Estimated by a model fitted to DFT

Calculations on C on Se's site next to C on Se's site in zinc-blende ZnSe (space group F-43m) with estimated HSE06 (remark: shallow levels aren't counted) yield a (0/2−) CTL above the VBM of 1.28 eV.

With ML-predicted HSE06, we obtain for a complex of a Be-on-Mo substitution and a W-on-Mo substitution in 2H-MoS₂ (space group P6₃/mmc) an E_bind for Be(Mo)⁰ + W(Mo)⁰ -> (Be(Mo)-W(Mo))⁰ (positive = bound) of -0.03 eV.

With ML-HSE06, we obtain for a complex of a Cd-on-Te antisite and a W-on-Cd substitution in zinc blende CdTe an E_bind for Cd(Te)²⁺ + W(Cd)⁺ -> (Cd(Te)-W(Cd))³⁺ (positive = bound) of -0.12 eV.

Calculations on a complex of a Mn-on-Ga substitution and Na in an interstitial position in wurtzite GaN with ML-estimated HSE06 yield an E_bind for neutral pair from neutral constituents (positive = bound) of 2.27 eV.

With estimated r2SCAN, we obtain for Asᵢ diffusion in trigonal GeO₂ (space group P3₁21) (α-quartz, charge state +1) a migration barrier of 0.94 eV.

With ML-r2SCAN, we obtain for migration of the Te(O)–V(O) pair in tetragonal ZrSiO₄ (space group I4₁/amd) (zircon-type, charge state 0) a migration barrier of 4.06 eV.

Calculations on Nb on W's site next to Sr on W's site in 2H-WS2 (space group P63/mmc) with surrogate HSE06 (remark: shallow levels aren't counted) yield a (−/2−) CTL above the VBM of 0.94 eV.

Calculations on a complex of a B-on-Hf substitution and a Zr-on-Hf substitution in monoclinic HfO₂ (space group P2₁/c) with estimated HSE06 (remark: shallow levels aren't counted) yield an acceptor ionization energy (0/−) of 0.97 eV.